Estimated by a model fitted to DFT

Within ML-r2SCAN meta-GGA, barium interstitial migration in rock-salt MgO (Fm-3m) (doubly positive) is found to have a migration barrier of 2.27 eV.
A nitrogen–titanium defect pair (N_O–Ti_Sn) in alpha-SnO (P4/nmm) was studied in ML-predicted HSE06 hybrid DFT (remark: shallow levels aren't counted), where its acceptor level (0/-) above Ev equals 0.23 eV.
Within ML-r2SCAN meta-GGA, carbon-vacancy-assisted migration of carbon-site niobium in diamond-cubic C (Fd-3m) (singly negative) is found to have a migration barrier of 9.04 eV.
An arsenic–selenium defect pair (As_Si–Se_Si) in zinc-blende Si0.5Ge0.5 (long-range-ordered alloy) was studied in ML-estimated HSE06 hybrid DFT, where its pairing energy for Fermi level in the middle of the gap (positive = bound) equals -0.07 eV.